Estimates, from a fitted model

For each compound: ML-estimated coefficient of thermal conductivity [W/mK]; ML-estimated coefficient of linear thermal expansion [10⁻⁶/K]; ML-estimated bulk modulus B [GPa]
Rb0.04Cs0.96Cl | 0.77 48.0 18.0
Tb0.8Dy0.2ScO3 | 2.16 8.5 179
Hf2CsP2 | 8.7 14.4 57
Rb9Sr3Mn2H19 | 1.55 24.4 18.8
Ga0.96In0.04P | 37.5 5.1 85
GeO4Ta4 | 7.2 6.2 224
Ga2Mg3Si3O12 | 3.99 7.1 163
Hf0.96Ge0.04Te2 | 2.12 13.1 30.7
AgCs3Se2 | 0.61 29.3 14.7
Hg2InBr5 | 0.418 40.9 14.2
Bi2Ca2Yb | 1.64 16.3 38.7
GaAs0.99Bi0.01 | 24.1 6.0 74
Fe3Zr2K3Te3O7 | 2.48 16.0 53
Y0.9Ti0.1CoSb | 1.94 12.1 102
Mg2Ge0.1Si0.9 | 4.71 13.2 55
Cu0.06Zn0.94Cl2 | 1.69 20.5 19.7
GaTaSnBaO7 | 2.03 5.9 115
Bi2GaI6Br3 | 0.349 27.9 13.1
Mn3Si2O6 | 3.07 9.2 117
Zr3Ca4Se10 (space group Fmmm, no. 69) | 1.24 13.0 52
LaBa6Tm3Hf4S20 | 1.10 10.2 70
K2CsI3 | 1.17 42.6 11.3
Tl2Ge2Te5 | 0.432 18.3 20.7
LaSn2F11 | 1.82 12.8 42.9